A fitted model's guesses for possibly hypothetical materials:

Hf2IrCoSn2 [#122]
functional: ML-HSE06
estimated band gap E_g: 1.2 eV

Rb3Dy2(AsO4)3 [#15]
functional: ML-DD-RSH-CAM with spin-orbit coupling
remark: 4f levels left out
estimated band gap E_g: 8.1 eV

RaNbO2N [P4mm]
functional: ML-HSE06
estimated band gap E_g: 2.5 eV

CoFeCr4S8 [#2]
functional: ML-HSE06
estimated band gap E_g: 1.4 eV

Bi6Te2SeS15 [#63]
functional: ML-HSE06
estimated band gap E_g: 1.2 eV

Tl3Mn2Br8 [#12]
functional: ML-HSE06
estimated band gap E_g: 0.0 eV

Hf16Zr8Si7RuO64 [#111]
functional: ML-HSE06
estimated band gap E_g: 3.1 eV

RbS2AtO8 [#12]
functional: ML-HSE06
estimated band gap E_g: 4.1 eV

ZnHfF6 [#12]
functional: ML-HSE06
estimated band gap E_g: 8.2 eV

LaSbO3 [#160]
functional: ML-HSE06
estimated band gap E_g: 4.6 eV

Ti19Co10O46 [#12]
functional: ML-GW (G0W0@r2SCAN)
estimated band gap E_g: 0.5 eV

CaYInF10 [#143]
functional: ML-HSE06
estimated band gap E_g: 4.8 eV

LiFeSe2 [#132]
functional: ML-HSE06
estimated band gap E_g: 1.8 eV

copper(II) hydrogen sulfate [#14]
functional: ML-HSE06
estimated band gap E_g: 4.2 eV

VSb3(PO4)6 [#146]
functional: ML-HSE06
estimated band gap E_g: 2.7 eV

ZnIn6Ga3Ni4Pd2 [Amm2]
functional: ML-HSE06
estimated band gap E_g: 0.0 eV

Rb6InGaSb4 [P21/m]
functional: ML-G0W0 with spin-orbit coupling
estimated band gap E_g: 1.5 eV

magnesium bromide [#136]
functional: ML-evGW0
estimated band gap E_g: 6.7 eV

La2NaMo3F12 [#166]
functional: ML-HSE06
estimated band gap E_g: 2.0 eV

Ta2Mo3O14 [#5]
functional: ML-HSE06
estimated band gap E_g: 3.6 eV

TiSi2SnSb5 [#115]
functional: ML-HSE06
estimated band gap E_g: 0.0 eV

GeTeO4 [#141]
functional: ML-HSE06
estimated band gap E_g: 4.3 eV

Ba2HfZrSc2N6 [P3112]
functional: ML-HSE06
estimated band gap E_g: 1.3 eV

GeSeO5 [C2/c]
functional: ML-G0W0 with spin-orbit coupling
estimated band gap E_g: 4.7 eV

Rb2Nb9Mo3S16 [#148]
functional: ML-HSE06
estimated band gap E_g: 0.0 eV

Ta3Ti6Se8S4 [#12]
functional: ML-HSE06
estimated band gap E_g: 0.0 eV

K4Hf3Zr3I18 [#2]
functional: ML-HSE06
estimated band gap E_g: 1.0 eV

TaNb2W2 [#139]
functional: ML-HSE06
estimated band gap E_g: 0.0 eV

K2Zr3Te4 [R3m]
functional: ML-HSE06
estimated band gap E_g: 0.0 eV

Rb3InO3 [P21/c]
functional: ML-HSE06
estimated band gap E_g: 3.4 eV

KCa2NpBr8 [#10]
functional: ML-HSE06
estimated band gap E_g: 3.7 eV

Sr2LuCuSnSe2S4 [#159]
functional: ML-HSE06
estimated band gap E_g: 1.4 eV